Machine-learning estimates, not calculations

estimated r2SCAN+rVV10 predicts that a Cu3Sn(001) (Pmmn)/NbN(100) (Fm-3m) junction has an interface separation energy of 1.34 J/m². estimated r2SCAN+rVV10 predicts that P63/mcm Sc5Ge3(10-10) on Fm-3m Ca(100) has an interface separation energy of 1.63 J/m².